- Hf2Co3Cu4 (space group Fmmm): ML-DFT-r2SCAN spin polarisation of current 33 %
- AgAu3O8F24 (space group Cmce), at 300 K: ML-DFT-r2SCAN lattice thermal diffusivity 0.333 mm²/s
- AgHF6 (space group R-3, No. 148): ML-r²SCAN shifted to the HSE06 gap birefringence at long wavelengths 0.166
- LiBe4N3 (space group P3m1, No. 156): ML-r²SCAN shifted to the HSE06 gap onset of direct absorption at 1 per μm 5.67 eV